{"formula": "monoclinic RbBSe3", "sg": "P2_1/c, no. 14", "case": "beryllium interstitial, in the growth that favours it most", "xc": "ML-r²SCAN+rVV10 with HSE06 band edges", "remark": "further charges may be stable", "formation energy (E_F = E_g/2) [eV]": 2.26}
{"formula": "rhombohedral Au2Pd2InMg3", "sg": "R-3, no. 148", "xc": "ML-DFT (r2SCAN)", "plasma energy ħω_p [eV]": 6.54}
{"formula": "monoclinic U2ScLiO4Cl8", "sg": "C2/m, no. 12", "xc": "ML-DFT (r2SCAN)", "G [GPa]": 9.9}
{"formula": "orthorhombic PbIn4Tl3", "sg": "Cmcm, no. 63", "xc": "ML-DFT (r2SCAN)", "electron-phonon resistivity at 300 K [μΩ·cm]": 44.7}
{"formula": "amorphous Ga2Si2O7 in contact with monolayer MoS2", "xc": "ML-r²SCAN with hybrid band edges", "remark": "a learned potential made the glass; this method failed a lab check", "conduction band discontinuity (barrier for electrons) [eV]": 1.26}
{"formula": "interface between Os3Pt and amorphous Al2O3", "xc": "ML-DFT (r2SCAN)", "remark": "a learned potential made the glass", "unrelaxed interfacial separation energy per unit area [J/m^2]": 1.52}
{"formula": "Be7AlAsTe7", "sg": "Pmm2", "case": "(010) surface", "xc": "ML-DFT (r2SCAN)", "VBM depth below vacuum [eV]": 5.32}
{"formula": "cubic V2Cu5NaO12", "sg": "Pn-3, no. 201", "case": "v(O) migration, path: the easiest", "xc": "ML-r²SCAN+U on a learned potential's paths", "E_m [eV]": 0.88}
{"formula": "tetragonal SnBa8GeTe5Se5", "sg": "I4, no. 79", "xc": "ML-r²SCAN+rVV10", "remark": "without LO-TO splitting", "highest optical phonon frequency at Γ [1/cm]": 155}
{"formula": "Sc3RuC4/diamond (111) Schottky junction", "xc": "ML-DFT (r2SCAN)", "interface energy E_int [J/m^2]": 2.58}
{"formula": "triclinic SrNiSe2O6", "sg": "P-1, no. 2", "xc": "ML-r²SCAN+U", "conduction-band effective mass [m0]": 8.0}
{"formula": "monoclinic CdK5O", "sg": "C2/c, no. 15", "xc": "ML-DFT (r2SCAN)", "formation energy [eV per atom]": -0.48}